Compound, Symmetry, Theory, Remark, Result
non-crystalline Al–Te (12 at.% Al and 88 at.% Te), -, ML-r²SCAN+D3, a learned potential made the glass, predicted band gap (tail states excluded) 0.91 eV
Ba2 H6 Mg1 O6, P21/c, ML-HSE06 hybrid DFT, -, electronic part of the relative permittivity (ε_el) 2.84